Compound & Symmetry & Case & Functional & Result \\
\hline
RbSmO₂ & No. 166 & - & ML-HSE06 & optical permittivity ε_opt 3.38 \\
Ba5Sn2Bi & I4/mcm & (001) surface & ML-r2SCAN+rVV10 & work function 3.13 eV \\